The numbers that follow are not calculations or measurements: all are machine-learned estimates of what the specified method would give. Some random noise has been added.

When the Nb(110)/TiN(110) (rock salt structure) interface after the addition of 9.1e14 atoms/cm² of nitrogen (remark: this method has passed no lab check, and failed one on pairs that react) is treated with estimated r²SCAN+rVV10, the work of separation is about 1.7 J/m².
If estimated r²SCAN+rVV10 is used for an interface holding an amount of fluorine equivalent to 0.23 ML between CuAu(101) and TiSi(210) (FeB structure) (remark: this method has passed no lab check, and failed one on pairs that react), the resulting work of separation (relaxed separated slabs minus the joined interface, per unit area, with the impurity on its preferred side) is 1.3 J/m².
The predicted impurity-modified work of separation for an overlayer of In(101) on Al-terminated AlB₂(0001) (aluminium diboride structure) with 0.29 ML of fluorine at the buried interface (remark: this method has passed no lab check, and failed one on pairs that react), using estimated r²SCAN+rVV10, is about 0.8 J/m².
At the estimated r²SCAN+rVV10 level, the relaxed work of separation for the K(110)/TiSi(001) (FeB structure) interface after the addition of 7.8e14 carbon atoms per square centimetre (remark: this method has passed no lab check, and failed one on pairs that react) is 1.1 J/m².
For reference, the estimated r²SCAN+rVV10 relaxed separation work for Cd(0001) on SiC(110) (zinc blende structure) with 3.1e14 atoms/cm² of sulfur where the two meet (remark: this method failed its lab check) is 1.3 J/m².
For a system consisting of a film of In(101) on Ta₂C(0001) (anti-CdI2 structure) with 8.0e14 phosphorus atoms per square centimetre at the interface (remark: this method has passed no lab check, and failed one on pairs that react), the estimated r²SCAN+rVV10 relaxed separation energy per unit area is 1.17 J/m².
For a film of Pd(001) on W₂C(111) (ζ-Fe2N structure) with carbon at 0.36 monolayer coverage at the interface (remark: not checked against measurements), the estimated DFT-r2SCAN relaxed interfacial work of separation is 2.77 J/m².
The estimated DFT-r2SCAN prediction for the relaxed separation energy per unit area of Ni(001) in contact with LiGaO₂(010) (β-NaFeO2 structure) across an interface containing hydrogen at a coverage of 0.67 ML (remark: not checked against measurements) is 1.0 J/m².
For an overlayer of Cu(001) on W₂C(111) (ζ-Fe2N structure) with chlorine at an areal density of 4.1 nm^-2 at the buried interface (remark: this method has passed no lab check, and failed one on pairs that react), the estimated r²SCAN+rVV10 relaxed separation work is about 0.93 J/m².
